- Rb3As11 (space group Pbcn): ML-r2SCAN+rVV10 electron effective mass 0.8 m_e